- amorphous H45P30Ca25 oxide: ML-r2SCAN with HSE06's shift (remark: a learned potential made the glass; this method failed a lab check) estimated Tauc band gap 6.93 eV
- ZnSrNF [P4/nmm, #129]: ML-r2SCAN ε$_∞$ 4.53
- GaFeO$_3$ [Pnma, #62], temperature: 300: ML-r2SCAN average lattice thermal conductivity κ$_L$ at 300 K without isotope scattering (Boltzmann transport equation, r2SCAN) 6.5 W/mK
- C18H32CuN2O16 [P-1]: ML-r2SCAN+rVV10 CBM effective mass 20.4 m₀